Approximate values from a learned model for real and hypothetical materials (not simulated directly)

We ran ML-r²SCAN on a-SiO₂ with a crystalline Ti overlayer (remark: a learned potential made the glass; this method failed a lab check) and found that its effective work function is 3.7 eV. When a-HfO₂ with a Be₃Hf overlayer, with 4.5 O/nm² at the interface is calculated with ML-r²SCAN (remark: a learned potential made the glass; this method failed a lab check), the effective work function is 3.6 eV. When a-HfO₂ with a Sb₃Hf overlayer, with 4.5 O/nm² at the interface is calculated with ML-r²SCAN (remark: a learned potential made the glass; this method failed a lab check), the effective work function is 4.3 eV. When a-HfO₂ with a RuBe overlayer is calculated with ML-r²SCAN (remark: a learned potential made the glass; this method failed a lab check), the effective work function is 4.1 eV.